Estimates for ideal, clean interfaces

With ML-r²SCAN+rVV10, we obtain for ThGe(100)/BaCeO3(001) (remark: this method failed a lab check: work of separation) an interface separation energy of 1.49 J m-2.
Calculations on the Ce(001)/C-ended Ti3AlC(111) (antiperovskite structure) interface with ML-r²SCAN+rVV10 (remark: this method has passed no lab check, and failed one on pairs that react) yield a work of interfacial separation per unit area of 3.44 J m-2.
With ML-r²SCAN+rVV10, we obtain for Ta2Ni(101)/Nb5Ge3(110) an interface separation energy of 4.98 J m-2.
With ML-r²SCAN+rVV10, we obtain for the Os(0001)/TiAl-ended Ti3AlC(111) (antiperovskite structure) interface (remark: this method has passed no lab check, and failed one on pairs that react) a work of interfacial separation per unit area of 5.76 J m-2.
With ML-r²SCAN+rVV10, we obtain for VTc(100)/TiN(100) an interface separation energy of 5.33 J m-2.
With ML-r²SCAN+rVV10, we obtain for the Nb(110)/NiSi(011) (MnP structure) interface (remark: this method has passed no lab check, and failed one on pairs that react) a work of interfacial separation per unit area of 3.83 J m-2.
With ML-r²SCAN+rVV10, we obtain for Pm-3m LaMg(110) on Fm-3m Co2MnGa(110) an interface separation energy of 2.91 J m-2.
With ML-r²SCAN+rVV10, we obtain for BAs(110)/Li2Se(110) an interface separation energy of 0.43 J m-2.
Calculations on the La(001)/TaC(001) (rock salt structure) interface with ML-r²SCAN+rVV10 (remark: this method has passed no lab check, and failed one on pairs that react) yield a work of interfacial separation per unit area of 2.28 J m-2.
Calculations on rhombohedral Al2O3(01-12)/Ba4As2O(101) with ML-r²SCAN+rVV10 yield an interface separation energy of 0.79 J m-2.
With ML-r²SCAN+rVV10, we obtain for Fm-3m Pt(110) on P63/mmc NiSb(10-11) an interface separation energy of 3.55 J m-2.
Calculations on the Pb(001)/AlN(11−20) (wurtzite structure) interface with ML-r²SCAN+rVV10 (remark: this method failed its lab check) yield a work of interfacial separation per unit area of 0.68 J m-2.
With ML-r²SCAN+rVV10, we obtain for PdCoO2(01-15)/AlF3(10-14) (remark: this method failed a lab check: work of separation) an interface separation energy of 0.84 J m-2.
Calculations on FeSi(110)/PtO2(100) with ML-r²SCAN+rVV10 yield an interface separation energy of 4.21 J m-2.
With ML-r²SCAN+rVV10, we obtain for TiAl3(001)/WSi2(110) an interface separation energy of 4.03 J m-2.
Calculations on Im-3m W(100) on C2/m In2Ge2O7(110) with ML-r²SCAN+rVV10 (remark: this method failed a lab check: work of separation) yield an interface separation energy of 3.05 J m-2.
With ML-r²SCAN+rVV10, we obtain for Pt2Si(112)/Os(10-11) an interface separation energy of 4.42 J m-2.
With ML-r²SCAN+rVV10, we obtain for YIr2(111)/ThTe(111) an interface separation energy of 4.61 J m-2.
Calculations on ferroelectric orthorhombic ZrO2(110)/tetragonal PbTiO3(100) with ML-r²SCAN+rVV10 yield an interface separation energy of 1.91 J m-2.
With ML-r²SCAN+rVV10, we obtain for C2/m Sr2Ru3O10(10-1) on Pm-3m KZnF3(100) (remark: this method failed a lab check: work of separation) an interface separation energy of 1.07 J m-2.
Calculations on Im-3m Cs(110) on Ima2 Ca2Ga2O5(010) with ML-r²SCAN+rVV10 (remark: this method failed a lab check: work of separation) yield an interface separation energy of 0.9 J m-2.
Calculations on Pbcn Mo2C(010) on Im-3m Mo(100) with ML-r²SCAN+rVV10 yield an interface separation energy of 5.13 J m-2.
With ML-r²SCAN+rVV10, we obtain for Pt(001) on NbN(110) (rock salt structure) (remark: this method has passed no lab check, and failed one on pairs that react) a work of interfacial separation per unit area of 4.03 J m-2.
With ML-r²SCAN+rVV10, we obtain for HfMo2(110)/HfS3(001) (remark: this method failed a lab check: work of separation) an interface separation energy of 2.87 J m-2.
Calculations on Fm-3m TaN(100) on Cmcm CaPtO3(011) with ML-r²SCAN+rVV10 (remark: this method failed a lab check: work of separation) yield an interface separation energy of 3.46 J m-2.
With ML-r²SCAN+rVV10, we obtain for Ru(10-10)/WB(001) an interface separation energy of 5.25 J m-2.
With ML-r²SCAN+rVV10, we obtain for Nb(100)/hexagonal CdS(11-20) (remark: this method failed a lab check: work of separation) an interface separation energy of 2.21 J m-2.
With ML-r²SCAN+rVV10, we obtain for Imma Zn2SnO4(010) [spinel (110)] on R-3m B6P(10-11) an interface separation energy of 3.27 J m-2.
With ML-r²SCAN+rVV10, we obtain for Fm-3m Co2MnSi(111) on P-6m2 WN(10-10) an interface separation energy of 3.21 J m-2.
With ML-r²SCAN+rVV10, we obtain for Tm(0001)/Sc2C(0001) an interface separation energy of 2.44 J m-2.
With ML-r²SCAN+rVV10, we obtain for YAg(111)/HoHg(100) an interface separation energy of 2.46 J m-2.
Calculations on Ca4As2O(101)/LaBr3(10-10) with ML-r²SCAN+rVV10 yield an interface separation energy of 0.62 J m-2.